Estimates for ideal, clean interfaces

formula  theory  work of separation [J/m²]
delafossite PtCoO2(0001) on a body-centered cubic V(110) substrate  estimated r2SCAN+rVV10  7.9